trigonal GaPSeTh [P3m1, No. 156] by ML-HSE06 hybrid DFT → estimated band gap 0.98 eV
Ge [Fd-3m], Sb on Ge's site by ML-r²SCAN with HSE06 band edges (remark: further charges may be stable) → transition level ε(0/-1) measured from the VBM 1.05 eV